ML estimates (not first-principles results):

Task: estimate the ML-r2SCAN+D3 result for amorphous Ge36Te13S51 (remark: a learned potential made the glass).
Answer: predicted E_gap (excl. tail states) 1.67 eV

Q: What does ML-DFT-r2SCAN give for a-SiO2-TiO2 (28 mol% TiO2, balance SiO2) (remark: a learned potential made the glass)?
A: The predicted band gap Eg including band-tail states is 3.57 eV.

Q: What does ML-DFT-HSE06 give for a-Sc0.82Y0.18O1.5 (remark: a learned potential made the glass)?
A: The predicted band gap Eg including band-tail states is 4.98 eV.

Task: estimate the ML-DFT-HSE06 result for a-Al2O3-Ga2O3 (42 mol% Ga2O3, balance Al2O3) (remark: a learned potential made the glass).
Answer: predicted band gap Eg including band-tail states 4.65 eV

Task: estimate the ML-DFT-HSE06 result for amorphous Ti59As41 oxynitride with 22% N (remark: a learned potential made the glass).
Answer: predicted band gap Eg including band-tail states 2.98 eV

Task: estimate the ML-DFT-r2SCAN result for non-crystalline Si-Sc-Al-O-N (cation ratio Si:Sc:Al = 81:13:6, N/(N+O) = 0.18) (remark: a learned potential made the glass).
Answer: predicted band gap Eg including band-tail states 3.49 eV

Q: What does ML-DFT-HSE06 give for a-Si0.77Al0.23O1.69N0.13 (remark: a learned potential made the glass)?
A: The predicted band gap Eg including band-tail states is 5.37 eV.

Q: What does ML-DFT-HSE06 give for a-S56As44 (remark: a learned potential made the glass)?
A: The predicted E_gap (excl. tail states) is 2.61 eV.